Surrogate-model predictions

monoclinic ZrO2, B substituting for Zr paired with a Hf atom occupying a Zr site
functional: estimated HSE06
binding energy evaluated at the conduction band's bottom: 0.04 eV